Machine-learning estimates, not calculations

At the ML-predicted HSE06 level, the first-neighbour pair formed by In at a site normally held by Mg and one H atom in an interstitial position in MgO (space group Fm-3m) shows a binding energy of the pair in charge state +2 of -0.49 eV. At the ML-predicted HSE06 level, Cl at a site normally held by O in the first coordination shell of a single Li atom replacing Al in theta-Al2O3 (remark: shallow levels aren't counted) shows a thermodynamic +2/+1 level above the valence band of 0.28 eV. According to ML-HSE06, the Cd_Hf-W_Hf complex in monoclinic HfO2 (space group P21/c) (remark: shallow levels aren't counted) has a location of ε(+1/0) above the valence band edge of 0.72 eV. At the ML-predicted r2SCAN level, Sn_int^+2 in WSe2 (bulk 2H) shows a migration barrier of 1.59 eV. At the ML-predicted r2SCAN level, the 0 state of the Ar interstitial in wurtzite AlN shows a migration barrier of 0.98 eV. According to ML-estimated HSE06, the Ge_C-C_i complex in 4H-SiC has a binding energy (attraction positive) for Ge_C(0) + C_i(+1) → Ge_C–C_i(+1) of 0.57 eV. According to ML-estimated HSE06, a nearest-neighbor pair of tantalum replacing a gallium atom and manganese on the gallium site in wurtzite GaN has a binding energy of the neutral pair of 2.26 eV. At the ML-estimated HSE06 level, one Ca atom in place of a host Cu atom immediately neighbouring one N atom in place of a host O atom in cuprite Cu2O shows a stabilization energy of the pair in Ca_Cu(+1) + N_O(-1) → Ca_Cu–N_O(0) of 0.78 eV. According to ML-HSE06, substitutional Ba on the Sn sublattice next to a F interstitial in romarchite (SnO) (remark: shallow levels aren't counted) has a thermodynamic charge transition level (0/-1) from the valence band of 0.1 eV. According to surrogate r2SCAN, Sr on the In site paired with a In vacancy in charge state -4 in zinc-blende InP has a diffusion barrier of 2.01 eV. At the ML-predicted HSE06 level, the first-neighbour pair formed by one Te atom in place of a host N atom and the Mn_i defect in sinoite (Si2N2O) shows a reaction energy gain for Te_N(0) + Mn_i(0) → Te_N–Mn_i(0) of 1.34 eV. At the ML-HSE06 level, the 1NN complex of In substituting for Ge with Si on the Ge sublattice in diamond-cubic Ge (space group Fd-3m) shows a binding energy of the neutral pair of 0 eV. According to ML-HSE06, the Hf_Ga-Na_i pair in zinc-blende GaAs (space group F-43m) has a defect-pair binding energy for Hf_Ga(+1) + Na_i(+1) → Hf_Ga–Na_i(+2) of -0.24 eV. According to ML-predicted HSE06, the nearest-neighbour configuration of a single Cu atom replacing In and B occupying one In site in bixbyite In2O3 (remark: shallow levels aren't counted) has a position of the +2/+1 level above the VBM of 0.24 eV. According to ML-estimated HSE06, Na on the Ga sublattice paired with a single Ti atom replacing Ga at nearest-neighbour distance in β-Ga2O3 has a binding energy when E_F lies at the conduction band's bottom of 0.53 eV. At the surrogate HSE06 level, the Ag_Zn substitutional defect next to the As-on-Zn substitution in wurtzite ZnO (space group P63mc) (remark: shallow levels aren't counted) shows a +2/+1 ionization level above the VBM of 1.66 eV. At the surrogate HSE06 level, C on O's site next to interstitial Cu in HfZrO4 (space group Pc) (an ordered alloy) (remark: shallow levels aren't counted) shows a +1/-1 thermodynamic level below the CBM of 2.73 eV. At the ML-HSE06 level, S_O bound to a nearest-neighbour O vacancy in the +2 charge state in bixbyite Y2O3 shows a kinetic barrier to long-range diffusion of 1.59 eV. According to surrogate HSE06, oxygen at a sulfur site paired with a manganese interstitial in 2H-WS2 (space group P63/mmc) has an equilibrium binding energy at the valence band's top of 0.03 eV. According to surrogate HSE06, the Se_O substitutional defect directly beside Fe on the Ti sublattice in rutile TiO2 has an energy released by the reaction Fe_Ti(-1) + Se_O(0) → Fe_Ti–Se_O(-1) of 0.21 eV. At the ML-predicted HSE06 level, F on P's site next to Hf on Ga's site in zinc-blende GaP shows a binding energy, neutral complex from neutral partners of 1.53 eV. According to estimated HSE06, the N_i defect immediately neighbouring Te occupying one O site in α-quartz GeO2 (space group P3121) has a binding energy (positive if they attract) (Te_O(0) + N_i(-1) → Te_O–N_i(-1)) of 0.8 eV. According to surrogate hybrid DFT (HSE06), an interstitial vanadium atom neighboring a La atom occupying a Ga lattice site in cubic GaSb (remark: shallow levels aren't counted) has a (0/+) charge transition level above the VBM of 0.65 eV. At the ML-HSE06 level, P on N's site next to a vacancy of Si in beta-Si3N4 shows a stabilization energy of the pair in P_N(+2) + v_Si(0) + h⁺ → P_N–v_Si(+3) of 8.77 eV. According to ML-predicted HSE06, the C interstitial immediately neighbouring a single N atom replacing O in rhombohedral LaAlO3 has a binding energy (positive if they attract) (N_O(-1) + C_i(+1) → N_O–C_i(0)) of 1.21 eV. At the ML-HSE06 level, a complex of boron replacing a carbon atom and a hydrogen interstitial in diamond (C) shows a complex binding energy with E_F at mid-gap of 0.96 eV. At the estimated HSE06 level, the Fe interstitial next to an extra H atom between lattice sites in diamond cubic Si (space group Fd-3m) shows a neutral-state association energy of 1.61 eV. At the estimated HSE06 level, B on Sn's site next to P on O's site in rutile SnO2 (space group P42/mnm) (remark: shallow levels aren't counted) shows a thermodynamic +2/0 level above the valence band of 2.26 eV. At the ML-predicted HSE06 level, Co migration by the interstitial mechanism in InGaZnO4 (space group P2/m) (ordered crystalline, charge +1) shows a migration barrier of 0.42 eV. According to surrogate HSE06, an oxygen vacancy paired with a carbon atom at an interstitial site in α-quartz SiO2 (remark: shallow levels aren't counted) has a E(+2/+1) − E_VBM of 2.38 eV. At the surrogate r2SCAN level, vacancy-assisted Na on Y sites (with V_Y) carrying total charge -5 in YOF (space group R-3m) (rhombohedral) shows an energy barrier for diffusion (excluding formation) of 2.65 eV. At the surrogate HSE06 level, a complex of La on the Si site and a Nb_Zr substitution in ZrSiO4 (space group I41/amd) shows a binding energy (positive if they attract) (La_Si(-1) + Nb_Zr(-1) → La_Si–Nb_Zr(-2)) of 0.05 eV.